Q: What does ML-r²SCAN give for amorphous SiO2/HfO2 with a mixed-oxide dipole layer (75% Sm, 25% Pm) (remark: a learned potential made the glass; this method failed a lab check; the HfO2 is largely crystalline)?
A: The threshold shift is -0.512 V.

Q: What does ML-HSE give for Ti2BeO3 (space group Ima2)?
A: The electronic permittivity is 8.3.

Q: What does an ML model of a dielectric-dependent hybrid + SOC give for SrGeO3/PbTiO3 on K0.5Ag0.5TaO3(001) (remark: this method failed a lab check)?
A: The hole barrier from the first layer into the second is -1.00 eV.

Q: What does ML-r²SCAN give for IrAg2CoGa3Mg (space group Pnma)?
A: The energy of formation is -0.20 eV/atom.

Q: What does ML-r²SCAN give for the (011) surface of Mn4Pt11 (space group P-1)?
A: The work function is 4.89 eV.

Task: estimate the ML-HSE result for non-crystalline Si29.3Ti6.9O46.6N17.2 (remark: a learned potential made the glass).
Answer: estimated gap with tail states 3.14 eV

Q: What does ML-r²SCAN give for the (131) surface of Mn4AsCl5 (space group Cmmm)?
A: The ionization energy is 5.03 eV.

Q: What does ML-r²SCAN with HSE06's shift give for amorphous As13Te48Se39 (remark: a learned potential made the glass; this method failed a lab check)?
A: The estimated Tauc gap is 0.76 eV.

Task: estimate the ML-r²SCAN+rVV10 result for a (100) slab of Ga2RaSiS6 (space group P2_1/m) (from the bulk band edges).
Answer: ionization energy 5.97 eV

Task: estimate the ML-r²SCAN result for ZrB2Te2O3 (space group P2_1/c).
Answer: mean electron mass 0.81 m_e

Q: What does ML-r²SCAN+rVV10 give for a (111) slab of AlLiKRbH2F4 (space group P4_2/mmc)?
A: The surface energy is 0.59 J/m2.

Task: estimate the ML-r²SCAN result for the (100) surface of KNbB2O6 (space group Cmc21).
Answer: ionization energy 6.43 eV

Q: What does an ML model of a learned potential give for non-crystalline Se-Ge-Si (25 at.% Ge and 8 at.% Si, balance Se)?
A: The density is 3.70 g/cm³.

Q: What does ML-r²SCAN+rVV10 give for non-crystalline Ga26.8Si11.5O58.6N3.1 (remark: a learned potential made the glass)?
A: The Young's modulus is 94 GPa.

Q: What does ML-r²SCAN+rVV10 give for Al(001) on Ca-terminated CaTiO3(010) (orthorhombic perovskite structure) (remark: this method failed a lab check)?
A: The work of separation is 1.12 J/m².

Task: estimate the ML-r²SCAN+rVV10 result for a (011) slab of BiCaSe2F (space group C2/c) (from the bulk band edges).
Answer: ionization energy 5.35 eV

Q: What does ML-DD-RSH-CAM give for a Se-on-Br substitution in caesium cadmium bromide (CsCdBr3) (space group P6_3/mmc) (remark: further charges may be stable)?
A: The transition level above valence band (+1/0) is 2.38 eV.

Q: What does ML-r²SCAN give for Ga2Ba3B2Te4O18 (space group Ama2)?
A: The mean linear thermal expansion at 300 K is 8.5 ppm/K.

Q: What does ML-r²SCAN give for a (10-10) slab of BaYO4B (space group P-6)?
A: The ionization energy is 4.78 eV.

Q: What does ML-r²SCAN give for InScSr3Sb4 (space group C2)?
A: The electronic permittivity by r2SCAN is 10.5.

Task: estimate the ML-r²SCAN result for non-crystalline Al-O-N-Ni (29 at.% O, 26 at.% N and 8 at.% Ni, balance Al, 2.728 g/cc) (remark: a learned potential made the glass).
Answer: static dielectric constant 9.7

Q: What does ML-r²SCAN+rVV10 give for Ag2SeO4(001) on an InGaO3(10-10) substrate (remark: this method failed a lab check)?
A: The work of separation is 1.06 J/m².

Q: What does ML-r²SCAN give for ScPdGa2 (space group Pnma)?
A: The bulk modulus is 116 GPa.

Q: What does an ML model of a learned potential give for non-crystalline Si31.3Al4.7O52.5N11.5?
A: The density is 2.45 g/cm³.